Estimated by a model fitted to DFT

Compound, Functional, Remark, Ideal work of separation [J m⁻²]
TiO2 (112) (I41/amd) deposited on K2Se3 (010), ML-predicted r2SCAN+rVV10, -, 0.5
ZrRh3 (110) deposited on SrCN2 (01-12), ML-predicted r2SCAN+rVV10, this method failed a lab check: work of separation, 1.7
InAs (110) deposited on MgSc2S4 (110), ML-predicted r2SCAN+rVV10, -, 0.6
TlF (100) deposited on GdScO3 (110), ML-predicted r2SCAN+rVV10, -, 0.9